Machine-learning estimates, not calculations

1. orthorhombic Pd3Te2(010)/cubic YbHg(100) stack: ML-estimated r²SCAN+rVV10 interface separation energy 2.7 J/m²
2. P63/m Ti3Se4(10-10) on I4/mmm Sr4P2O(001): ML-estimated r²SCAN+rVV10 (remark: this method failed a lab check: work of separation) interface separation energy 1.1 J/m²